Output of a DFT surrogate for known or invented materials (not first-principles results)

When BaTiMn2 (P4/mmm) is calculated with ML-DFT-r2SCAN, the logarithmic volume derivative of the magnetic moment is 0.63.

When Ra3Mn2HfO9 (P-3m1) is calculated with ML-r2SCAN+U, the logarithmic volume derivative of the magnetic moment is 0.60.

When Ta2Mn12V3Cd5Fe8 (Pmm2) is calculated with ML-DFT-r2SCAN, the logarithmic volume derivative of the magnetic moment is 0.83.

We ran ML-DFT-r2SCAN on Ta6Mo5Ga (Immm) and found that its logarithmic volume derivative of the magnetic moment is 7.63.

When Fe3SiAs3Se6O29 (P-1) is calculated with ML-r2SCAN+U, the logarithmic volume derivative of the magnetic moment is -0.04.

We ran ML-r2SCAN+rVV10 on CuAl5Te8 (F-43m) and found that its logarithmic volume derivative of the magnetic moment is 0.47.

When Al17Co4Ge6Ir3Pd4 (P4/mmm) is calculated with ML-DFT-r2SCAN, the logarithmic volume derivative of the magnetic moment is 2.94.

We ran ML-DFT-r2SCAN on TiNi3B2 (P6/mmm) and found that its logarithmic volume derivative of the magnetic moment is 2.98.

We ran ML-DFT-r2SCAN on TbNi4Cu (Cmmm) (remark: 4f moments left out) and found that its logarithmic volume derivative of the magnetic moment is 2.87.

When V4Ru5 (I4/mmm) is calculated with ML-DFT-r2SCAN, the logarithmic volume derivative of the magnetic moment is 7.73.

We ran ML-DFT-r2SCAN on Ti2Rh3Ir3 (Pm) and found that its logarithmic volume derivative of the magnetic moment is 7.12.

We ran ML-DFT-r2SCAN on CrRuB4 (Pmma) and found that its logarithmic volume derivative of the magnetic moment is 5.71.

We ran ML-DFT-r2SCAN on SnVSe2 (P-6m2) and found that its logarithmic volume derivative of the magnetic moment is 3.57.

When CaMn(WO4)2 (P321) is calculated with ML-r2SCAN+U, the logarithmic volume derivative of the magnetic moment is 0.04.

When La5CoGa2 (Pbam) is calculated with ML-DFT-r2SCAN, the logarithmic volume derivative of the magnetic moment is 5.66.

We ran ML-r2SCAN+U on MgMn2V2P2O11 (P-1) and found that its logarithmic volume derivative of the magnetic moment is 0.11.